Rough figures, taken from calculations and perturbed at random.

This section concerns monolayer GaSe stacked on monolayer GeH, whose barrier height for electrons going from the bottom layer to the top layer in approximate r2SCAN+rVV10 with HSE06 band edges is about -0.20 eV.
Modelling monolayer InSe on Ru(10-10) (remark: the sheet didn't stay whole) with approximate r2SCAN+rVV10, one finds that the unrelaxed work of adhesion is about 3.91 J/m².
Entry for the MgS1−xTex (x = 0.0625)/ZnSe heterojunction, strained to ZnSe (001): approximate HSE06+SOC barrier height for electrons going from the first layer to the second layer = about -0.41 eV.
If approximate r2SCAN (VASP, relaxed) is used for P_Si at the a-Ti0.33(Si,Ge)0.67/Si0.5Ge0.5 contact (sample 2, plane 1, site 1, neighbours: 2 Ge, 2 Si), the resulting bulk-to-site segregation energy is about -0.90 eV.
With approximate DFT-HSE06, the energy of the highest-lying transition state in which the impurity atom moves for V_Zr-mediated Sn_Zr diffusion in monoclinic ZrO2 (net charge -4) is about 2.49 eV.
With approximate DFT-HSE06, the complex binding energy (energy cost of separating the pair) for E_F at midgap for a calcium–titanium defect pair (Ca_Ga–Ti_Ga) in beta-Ga2O3 is about 0.9 eV.
Turning to a chlorine–magnesium defect pair (Cl_O–Mg_Zr) in monoclinic ZrO2 (remark: the host may rearrange around Cl_O–Mg_Zr(+1)), the approximate DFT-HSE06 transition level ε(+/-) measured down from the CBM amounts to about 4.1 eV.
Our approximate DFT-r2SCAN estimate of the upper bound on the 3D migration barrier for argon diffusing interstitially in orthorhombic YF3 (net charge 0) (remark: In r2SCAN another form that isn't compact lies up to 0.2 eV below the one that the barrier counts from) is about 1.0 eV.
Estimated solute segregation energy at the strongest trapping site for the Ru host with In solute at T = 400 K (approximate DFT-r2SCAN): -0.98 eV.
As for Ta on Hf's site next to interstitial H in HfO2 (Pca21), the complex binding energy (energy cost of separating the pair) for (Ta_Hf–H_i)^0 from Ta_Hf^+ + H_i^- with approximate DFT-HSE06 comes out at about -0.1 eV.
Entry for the Rh host with C solute at T = 550 K: approximate DFT-r2SCAN solute segregation energy at the strongest trapping site = -0.9 eV.
For reference, the approximate DFT-r2SCAN unrelaxed W_sep for HfSiO4 with a largely disordered AlPb overlayer (remark: a learned potential made the glass) is about 0.94 J/m².
If you need the interface separation energy for the Mo2GaC (0001)/Cu2O (111) interface (remark: this method failed a lab check: work of separation), approximate r2SCAN+rVV10 gives about 3.1 J/m².
